Surrogate-model predictions

ML-estimated r2SCAN gives interstitial W diffusion in Al2O3 (R-3c) (corundum, charge 0) a diffusion barrier of 2.6 eV.